a cubic KHgF$_3$(100)/cubic BaO(100) stack was studied in ML-r2SCAN+rVV10 (remark: this method failed a lab check), where its work of separation equals 1.65 J/m².
Within ML-r2SCAN+rVV10, a hexagonal MoC(11$\bar{2}$0)/rhombohedral PrAlO$_3$(10$\bar{1}$1) stack, fit 2 (remark: this method failed a lab check) is found to have a work of separation of 1.71 J/m².
a pyrite-type PdAs$_2$(110)/rhombohedral InSe(0001) stack was studied in ML-r2SCAN+rVV10 (remark: this method failed a lab check), where its work of separation equals 0.30 J/m².
a Ruddlesden-Popper Ca$_3$Ti$_2$O$_7$(110)/hexagonal SrAs(10$\bar{1}$0) stack was studied in ML-r2SCAN+rVV10 (remark: this method failed a lab check), where its work of separation equals 1.20 J/m².